Machine-learning estimates, not calculations

[estimated r²SCAN+rVV10] C2/m Ti8Se3(001) on Pm-3m TlBr(110) (remark: this method failed a lab check: work of separation): work of separation = 1.25 J/m2
[estimated r²SCAN+rVV10] P63/mmc NbSe2(0001) on Fd-3m YIr2(111): work of separation = 2.39 J/m2
[estimated r²SCAN+rVV10] cubic PbTe (111) on cubic ZnSe (111)A: work of separation = 0.44 J/m2
[estimated r²SCAN+rVV10] I4/mmm MoSi2(001) on I41md TaAs(001): work of separation = 4.41 J/m2
[estimated r²SCAN+rVV10] CaCu5-type ThIr5 (0001) on orthorhombic MoO3 (100) (remark: this method failed a lab check: work of separation): work of separation = 1.68 J/m2
[estimated r²SCAN+rVV10] scheelite-type SrZnF4 (112) on rhombohedral KErTe2 (0001): work of separation = 0.43 J/m2
[estimated r²SCAN+rVV10] body-centered cubic V (110) on orthorhombic Cu2ZnSiS4 (010) (remark: this method failed a lab check: work of separation): work of separation = 2 J/m2
[estimated r²SCAN+rVV10] cubic La (100) on orthorhombic AlGaN2 (110) [wurtzite (10-10)] (remark: this method failed a lab check: work of separation): work of separation = 2.39 J/m2
[estimated r²SCAN+rVV10] cubic CoSi2 (111) on hexagonal BaAg5 (0001): work of separation = 2.08 J/m2
[estimated r²SCAN+rVV10] film of Y (0001) on 4H-structured SiC (10−10) (remark: this method failed its lab check): work of separation = 3.68 J/m2
[estimated r²SCAN+rVV10] Pnnm NiSb2(010) on Im-3m Mo(111): work of separation = 2.95 J/m2
[estimated r²SCAN+rVV10] film of Ce (001) on Ta3N5 (011) (remark: this method failed its lab check): work of separation = 2.95 J/m2
[estimated r²SCAN+rVV10] cubic Ir (110) on hexagonal HfB2 (0001): work of separation = 6.83 J/m2
[estimated r²SCAN+rVV10] face-centered cubic Al (100) on trigonal SnSe2 (0001) (remark: this method failed a lab check: work of separation): work of separation = 1.42 J/m2
[estimated r²SCAN+rVV10] bct In (101) on half-Heusler YNiSb (110) (remark: this method failed a lab check: work of separation): work of separation = 1.5 J/m2
[estimated r²SCAN+rVV10] film of CuZn (110) on B-terminated HfB2 (0001) (remark: this method has passed no lab check, and failed one on pairs that react): work of separation = 3.44 J/m2